Estimates from a network trained on simulations for real and hypothetical materials (not simulated directly).

compound & symmetry & system & method & result \\
\hline
As2TeS6 & C2/m & - & ML-r2SCAN+D4 & B$_{0}$ 33 GPa \\
CsTlZnGeTe4 & C2/c & temperature: 300 & ML-DFT-r2SCAN & isotopically pure average lattice thermal conductivity at room temperature (r2SCAN, BTE) 0.24 W m-1 K-1 \\
Pnma Li$_{3}$PO$_{4}$(110)/R-3m CaCN$_{2}$(01-12) heterostructure & - & - & ML-r2SCAN+rVV10 with HSE06 band edges & valence band step from CaCN$_{2}$ to Li$_{3}$PO$_{4}$ -2.2 eV \\
BaAs(BP$_{3}$)$_{2}$ & R-3 & - & ML-r2SCAN+U and HSE06 & total (electronic + ionic) dielectric constant 13 \\